{"compound": "Al3LaGe3", "space_group": "R-3, rhombohedral", "method": "ML-r2SCAN meta-GGA", "reflectivity at the bottom of the spectral dip [%]": 42.9}
{"compound": "C3FeH9", "space_group": "P-1, triclinic", "method": "ML-r²SCAN+rVV10 shifted to the HSE06 gap", "direct absorption edge (α = 1 μm⁻¹) [eV]": 3.98}